Compound  Symmetry  Case  Theory  Remark  Result
Nb2PtSe4S2 (001)  No. 12  -  ML-DFT (r2SCAN)  -  surface energy 0.08 J/m²
PbSb  No. 194  -  ML-DFT (r2SCAN)  -  E_form 0.02 eV atom⁻¹
C11H19NO4  No. 1  -  ML-r2SCAN+rVV10  -  E_form -0.34 eV atom⁻¹
PdCu3(111) [Pm-3m] deposited on Ti8C5(0001) [R-3m]  -  -  ML-r2SCAN+rVV10  this method failed a lab check  work of interfacial separation 4.42 J/m²
junction between InPSb (6.25% Sb) and InAsP (6.25% P) (substrate: In0.5625Ga0.4375As(110))  -  -  ML-HSE06 with spin–orbit coupling  this method failed a lab check  barrier height for holes going from InP0.9375Sb0.0625 to InAs0.9375P0.0625 -0.39 eV
Ba2CuMo4Ir2SeO14  No. 2  -  ML-r2SCAN+U  -  bulk modulus B0 97 GPa
Sr2PdHfO6  No. 14  -  ML-hybrid DFT (HSE06)  -  predicted band gap 2.97 eV
Sr4TaSn  No. 15  -  ML-DFT (r2SCAN)  -  E_form -0.14 eV atom⁻¹
W(110) [Pm-3n] deposited on AgAlO2(10-10) [P6_3/mmc]  -  -  ML-r2SCAN+rVV10  this method failed a lab check  work of interfacial separation 2.65 J/m²
Nd2GaO4  No. 227  neutral O monovacancy (VO), O-rich conditions  ML-r2SCAN+U  -  formation enthalpy 4.65 eV
LiLa4AuO8  No. 65  -  ML-DFT (r2SCAN)  -  hole effective mass 3.06 mₑ
Ti2AlN(0001) [P6_3/mmc] deposited on Li3P(0001) [P6_3/mmc]  -  -  ML-r2SCAN+rVV10  this method failed a lab check  work of interfacial separation 1.56 J/m²
Pnma NdGaO3(100) on Pnnm PtO2(100)  -  -  ML-r2SCAN+rVV10 with HSE06 band edges  4f levels left out  barrier height for holes going from NdGaO3 to PtO2 -1.35 eV
monolayer PbI2 on Hf(0001)  -  -  ML-r2SCAN+rVV10 with HSE06 band edges  this method failed a lab check  electron barrier height 1.18 eV
YMgIn8Ag (102)  No. 123  -  an ML model of the study of adsorption in HSE06+D4 (starting from r2SCAN's structures)  -  energy of adsorption of sulfur from D4-corrected HSE06 -1.47 eV
BaAgP  No. 194  substitutional Sr impurity at the Ag site (SrAg)  ML-r2SCAN with HSE06 band edges  further charges may be stable  charge-state transition level (0/+) referenced to the VBM 0.74 eV
K4BN2Cl  No. 4  -  ML-r2SCAN+D4  -  bulk modulus B0 22.7 GPa
hafnium gallium zinc oxide glass (Hf0.56Ga0.26Zn0.18O1.69)  -  -  ML-r2SCAN with HSE06's shift  a learned potential made the glass; this method failed a lab check  predicted Tauc optical gap 4.86 eV
Y2OS2  No. 14  substitutional Zr impurity at the Y site (ZrY)  ML-r2SCAN with HSE06 band edges  further charges may be stable  charge-state transition level (-/0) referenced to the VBM 3.27 eV
Sr2Ru3O10 (-112)  No. 1  -  ML-DFT (r2SCAN)  -  surface energy 0.65 J/m²
FePtPdAl  No. 216  -  ML-DFT (r2SCAN)  -  E_form -0.59 eV atom⁻¹
Co(100) [Fm-3m] deposited on CuAlO2(10-10) [P6_3/mmc]  -  -  ML-r2SCAN+rVV10  this method failed a lab check  work of interfacial separation 1.40 J/m²
amorphous Lu0.9Si0.1O1.55 on InGaAs2  -  -  ML-r2SCAN with hybrid band edges  a learned potential made the glass; this method failed a lab check  conduction band offset (Lu0.9Si0.1O1.55 relative to InGaAs2) 2.80 eV
TaWB2 (111)  No. 38  -  ML-RPBE  -  hydrogen adsorption energy calculated with the RPBE functional -0.23 eV
TiSr3O5  Cmcm  (130) surface  ML-r2SCAN+U+rVV10  -  ionization energy 3.83 eV
film of Ni(111) on LiTaO3(11−20)  -  -  ML-r2SCAN+rVV10  this method failed a lab check  work of separation (WoS) 1.53 J/m²
Sr3Pd2Al4  C2/m  -  ML-r2SCAN+rVV10  -  predicted band gap 0.00 eV
C2/c Y2MoO6(010) on Fm-3m ThP(100)  -  -  ML-r2SCAN+rVV10  this method failed a lab check  work of interfacial separation 1.78 J/m²
potassium scandium molybdate (KScMo2O8)  No. 157  -  ML-DFT (r2SCAN)  without LO-TO splitting  maximum zone-center phonon frequency (no LO-TO splitting) 976 cm-1
At2Br  No. 5  -  ML-r2SCAN+rVV10  -  electron band mass 1.02 mₑ
CsAsSe3  P21  temperature: 300  ML-DFT (r2SCAN)  -  average LTC at room temperature excluding isotope scattering, from r2SCAN Boltzmann transport calculations 0.37 W/mK
BaSi2O4  No. 88  for T = 300 K  ML-DFT (r2SCAN)  -  kL (no isotope scattering) 2.12 W/mK